A fitted model's guesses for real and hypothetical materials (not simulated directly).

Within ML-DFT-r2SCAN, trigonal SrBrRh₂Ga₂ (P3̄m1) is found to have a mean interband ε2 from 800 to 2500 nm of 16.3. monoclinic Bi₄Pt₃ (C2/m) was studied in ML-DFT-r2SCAN, where its mean interband ε2 from 800 to 2500 nm equals 54.8. tetragonal AuY₅B₄ (P4/mmm) was studied in ML-DFT-r2SCAN, where its mean interband ε2 from 800 to 2500 nm equals 27.7. Sr5Mg4Ga (Cmce) was studied in ML-DFT-r2SCAN, where its mean interband ε2 from 800 to 2500 nm equals 24.9. Within ML-r²SCAN+rVV10, Al2Ta3S6 (R32) is found to have a mean interband ε2 from 800 to 2500 nm of 2.0. Within ML-DFT-r2SCAN, orthorhombic PdNi₃Sr₄ (Pmm2) is found to have a mean interband ε2 from 800 to 2500 nm of 23.9. tetragonal GaZn₃Ag₄Sr₂ (P4̄m2) was studied in ML-DFT-r2SCAN, where its mean interband ε2 from 800 to 2500 nm equals 46.1. Ba6Mg5Sn (Immm) was studied in ML-DFT-r2SCAN, where its mean interband ε2 from 800 to 2500 nm equals 25.6.